ML estimates for materials that may not exist (not simulated directly):

Y6Cu16Al7 intermetallic (Fm-3m, No. 225); ML-r2SCAN; plasma frequency 2.5 eV
Ca3Pd3Ga8 intermetallic (P63/mmc, No. 194); ML-r2SCAN; plasma frequency 3.4 eV
indium vanadium nitride In31VN32 (Pm-3m, No. 221); ML-r2SCAN; plasma frequency 1.3 eV
ordered Nb0.25Ta0.75Ir (P4/mmm, No. 123); ML-r2SCAN; plasma frequency 7.0 eV